Surrogate-model predictions (not simulated directly).

Formula & Symmetry & Method & Formation energy [eV/atom] \\
\hline
Ti$_{9}$Cu$_{2}$Sn$_{3}$O$_{13}$ & P$\bar{1}$, triclinic & ML-r²SCAN & -2.53 \\
Ac2BiO2 & Cmcm & ML-r2SCAN+rVV10 & -2.90 \\